Estimates, from a fitted model

compound | ML-estimated forbidden gap [eV]
As0.5CeP1.5S7Tl2, 2.22
Tl2Cr2GeS6, 1.34
CsTlZrS3, 1.87
Cs0.59Rb0.41GaS2, 3.74
Cs3Nb2BiSe11, 1.26
Li2NiS8Ge3, 2.20
Rb2CdSb2S5, 2.16
Sr2As2Se5, 1.53